Rough figures, taken from calculations and perturbed at random

[approximate hybrid DFT (HSE06)] zinc-blende gallium monophosphide, Zn-for-Ga substitution paired with a Zn-for-Ga substitution: association energy (p-type limit, E_F = E_v, positive means attraction) = 0.43 eV
[approximate hybrid DFT (HSE06)] cubic red copper oxide (Pn3̄m, cubic), Mg-for-Cu substitution paired with a Cl-for-O substitution (remark: Cl_O–Mg_Cu can rearrange into a lower defect): association energy (Cl_O× + Mg_Cu• ⇌ (Cl_O-Mg_Cu)•, positive means attraction) = 0.02 eV
[approximate hybrid DFT (HSE06)] diamond cubic Si (Fd-3m), Ge on Si's site next to interstitial H: association energy (neutral pair from neutral constituents, positive means attraction) = 0.17 eV
[approximate hybrid DFT (HSE06)] monoclinic hafnium(IV) oxide (P2₁/c, monoclinic), Sc-for-Hf substitution paired with a N-for-O substitution: association energy (N_O′ + Sc_Hf′ ⇌ (N_O-Sc_Hf)′′, positive means attraction) = -0.59 eV
[approximate hybrid DFT (HSE06)] sapphire (aluminum(III) oxide), O vacancy paired with a C-for-Al substitution (remark: C_Al–v_O(-2) can rearrange into a lower defect; C_Al–v_O can rearrange into a lower defect; the host may rearrange around C_Al(-2)): association energy (C_Al′′ + V_O× ⇌ (C_Al-V_O)′′, positive means attraction) = 2.4 eV
[approximate hybrid DFT (HSE06)] monoclinic ZrO2 (P21/c), N on O's site next to Nb on Zr's site (remark: N_O–Nb_Zr(+6) may not be converged): association energy (N_O••••• + Nb_Zr• ⇌ (N_O-Nb_Zr)••••••, positive means attraction) = -0.64 eV
[approximate hybrid DFT (HSE06)] 4H-carborundum, Si vacancy paired with a vanadium-for-Si substitution (remark: vanadium_Si–v_Si(0) can rearrange into a lower defect; vanadium_Si–v_Si can rearrange into a lower defect; v_Si can rearrange into a lower defect): association energy (vanadium_Si× + V_Si× ⇌ (vanadium_Si-V_Si)×, positive means attraction) = 0.69 eV
[approximate hybrid DFT (HSE06)] bixbyite diindium trioxide, O vacancy paired with a Sn-for-In substitution: association energy (Sn_In• + V_O•• ⇌ (Sn_In-V_O)•••, positive means attraction) = -0.57 eV
[approximate hybrid DFT (HSE06)] hexagonal La2O3 (P-3m1), Ge on La's site next to Zr on La's site (remark: Ge_La–Zr_La(0) has rearranged away from the named sites; the host may rearrange around Ge_La–Zr_La(0)): association energy (Ge_La′ + Zr_La• ⇌ (Ge_La-Zr_La)×, positive means attraction) = 0.45 eV
[approximate hybrid DFT (HSE06)] α-quartz silicon(IV) oxide, Zr-for-Si substitution paired with a Sn-for-Si substitution: association energy (neutral pair from neutral constituents, positive means attraction) = -0.67 eV
[approximate hybrid DFT (HSE06)] wurtzite aluminium nitride, interstitial H paired with a Zn-for-Al substitution: association energy (E_F = E_v + E_g/2, positive means attraction) = 1.18 eV
[approximate hybrid DFT (HSE06)] wurtzite GaN (P63mc), Cd on Ga's site next to Mg on Ga's site: association energy (neutral pair from neutral constituents, positive means attraction) = -0.02 eV